Crystal; Symmetry; System; Theory; Remark; Result
Ta₂MnSr₃O₉; P3̄m1; -; ML-HSE06; -; estimated band gap 3.0 eV
InLi₄PoO₆; C2; -; ML-HSE06; -; estimated band gap 0.9 eV
cubic Au(111) on tetragonal CaMoO₄(112); -; -; ML-r2SCAN+rVV10 with HSE06 band edges; this method failed a lab check; electron barrier 1.3 eV
melt-quenched amorphous Sn₂₀In₁₀.₅Ge₄.₆O₆₄.₉; -; -; ML-r2SCAN+rVV10; a learned potential made the glass; density 6.4 g/cm³
orthorhombic Ag₂SO₄(001) with a trigonal Ta₂N(0001) overlayer; -; -; ML-r2SCAN+rVV10; this method failed a lab check; work of separation 2.9 J/m²
W₂ZrCs₂TeO₁₂; C2/m; neutral vacant oxygen site (VO), O-rich; ML-HSE06; -; formation energy 2.2 eV
Ag₂H₅; P1̄; neutral vacant silver site (VAg), Ag-rich; ML-r2SCAN; -; formation energy 0.3 eV
melt-quenched amorphous B₂₄.₁La₂₁.₄O₂₇.₃N₂₇.₃; -; -; ML-r2SCAN+rVV10; a learned potential made the glass; formation energy -2.3 eV/atom
La3Mn2Ni6B12; P-6m2; (20-21) surface; ML-r2SCAN; -; surface energy 1.8 J/m²
In₂AgPSe₂; I4̄m2; antisite phosphorus on the selenium sublattice (PSe); ML-HSE06; further charges may be stable; transition level above valence band (0/-1) 0.7 eV
In0.9375Al0.0625As0.8125Sb0.1875/InAs0.5625Sb0.4375 on In0.125Al0.875Sb(001); -; -; ML-HSE06 + spin-orbit coupling; this method failed a lab check; electron barrier from the first layer into the second 0.1 eV
LaGa0.75Sc0.25O3/Ba0.5Ca0.5TiO3 on KTa0.25Sb0.75O3(001); -; -; an ML model of a dielectric-dependent hybrid + spin-orbit coupling; this method failed a lab check; electron barrier from the first layer into the second -2.9 eV